Task: estimate the ML-r2SCAN+rVV10 result for Li2GeTeSe2(100) surface in Imm2.
Answer: valence band maximum below the vacuum level 5.60 eV